Calculated results with some random noise added

| formula | space group | case | functional | remark | result |
|---|---|---|---|---|---|
| HfO2 | Pca21 | Ti on Hf's site next to interstitial H | approximate HSE06 hybrid DFT | - | binding energy (positive if they attract) (Ti_Hf(+1) + H_i(+1) → Ti_Hf–H_i(+2)) 0.33 eV |
| α-alumina | R3̄c, rhombohedral | La on the Al site paired with Ti on the Al site | approximate HSE06 hybrid DFT | - | binding energy (positive if they attract) (between neutral defects) -0.09 eV |
| α-quartz silica | - | Al on the Si site paired with Sn on the Si site | approximate HSE06 hybrid DFT | - | transition level below conduction band (+1/0) 7.95 eV |
| monoclinic zirconia | - | Ca on the Zr site paired with Ti on the Zr site | approximate HSE06 hybrid DFT | the host may rearrange around Ca_Zr–Ti_Zr(0); the host may rearrange around Ca_Zr(0) | binding energy (positive if they attract) (Ca_Zr(0) + Ti_Zr(0) → Ca_Zr–Ti_Zr(0)) 0.72 eV |
| HfSiO4 | I41/amd | N on O's site next to N on O's site | approximate HSE06 hybrid DFT | - | transition level above valence band (+1/0) 2.26 eV |
| beta-gallium oxide | - | Al on the Ga site paired with an O interstitial | approximate HSE06 hybrid DFT | the host may rearrange around Al_Ga–O_i(+2) | transition level above valence band (+2/+1) 0.17 eV |
| 4H-silicon carbide | - | P on the C site paired with P on the Si site | approximate HSE06 hybrid DFT | - | transition level above valence band (+2/0) 1.78 eV |
| wurtzite aluminum nitride | - | interstitial Si (Siᵢ) diffusion, net charge +4 | approximate HSE06 hybrid DFT | r2SCAN's barrier changed by +0.40 eV from the smaller supercell to the larger, so it may not be converged in the cell's size | migration barrier (within the (0 0 1) plane) 2.77 eV |